# Properties predicted by machine learning for known or invented materials (not first-principles results)

With ML-r2SCAN, we obtain for the scandium niobium germanide ScNb2Ge2 (No. 127) a hydrostatic bulk modulus of 153 GPa.